# Learned estimates of DFT results for known or invented materials (not simulated directly)

With ML-r2SCAN+rVV10 with HSE06 band edges, we obtain for the CaMg$_2$Sb$_2$(0001)/CsHgF$_3$(100) heterointerface a CBO (CaMg$_2$Sb$_2$ relative to CsHgF$_3$) of 1.16 eV.
Calculations on monoclinic MnAgIn intermetallic (C2/m) with ML-DFT (r2SCAN) yield a volume of 18.8 Å3/atom.